# Properties predicted by machine learning for known or invented materials (not calculations)

| compound | space group | case | theory | E<sub>vac</sub> − E<sub>VBM</sub> [eV] |
|---|---|---|---|---|
| CaSi<sub>2</sub>Al<sub>2</sub>O<sub>8</sub> | P-1 | (100) face, from the bulk band edges | ML-DFT-r2SCAN | 8.1 |